Estimated by a model fitted to DFT

Within ML-r2SCAN+rVV10, a TaGe$_{2}$(0001)/SnO$_{2}$(101) stack (remark: this method failed a lab check: work of separation) is found to have an ideal work of separation (W$_{sep}$) of 2.35 J/m².